These calculated values have been blurred a little, so none is exact

- alpha-Al2O3, N at a site normally held by O as a nearest neighbour of Y substituting for Al: approximate HSE06 (remark: N_O–Y_Al(+4) may not be converged; the host may rearrange around N_O–Y_Al(+4); N_O(+4) may not be converged) binding energy evaluated at the valence band's top 0.35 eV